Properties predicted by machine learning for real and hypothetical materials (not first-principles results):

Formula  Space group  Case  Functional  Remark  Result
strontium orthosilicate (Sr$_{2}$SiO$_{4}$)  Pnma, #62  -  ML-r²SCAN, quasi-harmonic to first order  -  direction-averaged linear expansion coefficient α$_{L}$(300 K) computed with the r2SCAN functional 8 ppm/K
K5Sr3ZnIrPdO12  R3c  -  ML-r²SCAN  -  electron band mass 18 m_0
RbCoTiS3  P21/m  interstitial Ti  ML-r²SCAN with HSE06 band edges  further charges may be stable  acceptor ionization energy (0/-1) 1.2 eV
RbYCrCl$_{6}$  C2, #5  -  ML-HSE  -  estimated band gap 3.5 eV
ordered Mg$_{0.5}$Cd$_{0.5}$Cu  Fm$\bar{3}$m, #225  (331) slab  ML-r²SCAN  -  E$_{ads}$ of H$_{2}$O (r2SCAN) -0.6 eV
RuTiGe$_{2}$O$_{8}$  I$\bar{4}$m2, #119  at 300 K  ML-r²SCAN  -  κ$_{L}$ (isotopically pure) 10 W m⁻¹ K⁻¹
Sc(0001) on Ca-ended CaTiO3(010) (orthorhombic perovskite structure)  -  -  ML-r²SCAN+rVV10  this method failed a lab check  work of separation 1.9 J/m^2
PtSn$_{4}$ deposited on 3C-SiC(001)  -  -  ML-r²SCAN  -  interfacial energy γ 1.4 J/m^2
CsTlSnI$_{4}$  I4mm, #107  -  ML-r²SCAN+rVV10  -  electron band mass 0.23 m_0
NaSbO3/SrHf0.25Sn0.75O3 on SrTiO3(001)  -  -  an ML model of a dielectric-dependent hybrid with spin–orbit coupling  this method failed a lab check  valence band offset of NaSbO$_{3}$ with respect to SrHf$_{0.25}$Sn$_{0.75}$O$_{3}$ -0.2 eV
YGaF$_{6}$  C2/m, #12  Y_Ga + Ga_Y antisite pair, charge: 0  ML-r²SCAN+rVV10  -  close anti-site pair energy 1.8 eV
V11Sn5  P-4m2  (112) surface  ML-r²SCAN  -  work function 4.2 eV